{"formula": "junction between β-AlInₓGa₁₋ₓO₃ (x = 0.5) and β-Al₁.₅In₀.₂₅Ga₀.₂₅O₃ (substrate: β-Al₀.₂₅Ga₁.₇₅O₃(010))", "xc": "an ML model of a dielectric-dependent hybrid + spin-orbit coupling", "remark": "this method failed a lab check", "electron barrier from the first layer into the second [eV]": 0.99}
{"formula": "Ba3Sr2Al3", "sg": "P-6m2", "xc": "ML-r²SCAN", "bulk modulus [GPa]": 19.4}
{"formula": "Ir19Al14Si28", "sg": "I4/mmm", "xc": "ML-r²SCAN", "plasma frequency [eV]": 2.89}
{"formula": "rhombohedral barium titanium oxide BaTiO₃ (101̄4) surface", "sg": "R3̄c", "xc": "ML-r²SCAN", "ionization energy [eV]": 5.99}
{"formula": "Cu2Sn3O8", "sg": "P63mc", "case": "(11-20) surface", "xc": "ML-r²SCAN", "ionization energy [eV]": 6.53}
{"formula": "Ag2CdSiTe4", "sg": "Pmn21", "case": "Cd on Si's site", "xc": "ML-DD-RSH-CAM", "remark": "further charges may be stable", "transition level above valence band (0/-1) [eV]": 0.21}
{"formula": "orthorhombic scandium rhodium selenide Sc₅RhSe₈", "sg": "Immm", "case": "neutral selenium-site vacancy, Se-rich growth conditions", "xc": "ML-r²SCAN", "formation energy [eV]": 2.96}
{"formula": "monoclinic Tb₃SbO₇", "sg": "P2/c", "xc": "ML-HSE", "electronic permittivity": 3.79}
{"formula": "rhombohedral RbK₂NaIn₄O₈ (101̄1) surface", "sg": "R3̄m", "case": "from the bulk band edges", "xc": "ML-r²SCAN", "ionization energy [eV]": 4.16}
{"formula": "monoclinic calcium phosphide Ca₃P₂", "sg": "C2/m", "xc": "ML-HSE", "electronic permittivity": 6.26}
{"formula": "cubic Ba₂GeO₃", "sg": "P2₁3", "xc": "ML-r²SCAN", "bulk modulus [GPa]": 50.6}
{"formula": "monoclinic aluminum antimonide AlSb", "sg": "Cm", "xc": "ML-r2SCAN+rVV10", "predicted band gap [eV]": 1.38}
{"formula": "BiB4SeS7", "sg": "P21/c", "xc": "ML-r2SCAN+rVV10", "remark": "without LO-TO splitting", "highest zone-center phonon [cm⁻¹]": 878}
{"formula": "LaBiZnO4", "sg": "P21/m", "xc": "ML-r2SCAN+rVV10", "electron effective mass [electron masses]": 0.97}
{"formula": "TlScSiS4", "sg": "P21", "case": "at 300 K", "xc": "ML-r²SCAN", "isotopically pure lattice thermal conductivity [W/(m K)]": 0.80}
{"formula": "P-4m2 Ga2AsP(100) [zincblende (110)] on C2/m Ga2O3(100)", "xc": "ML-r2SCAN+rVV10 with HSE06 band edges", "valence offset (film less substrate) [eV]": 2.93}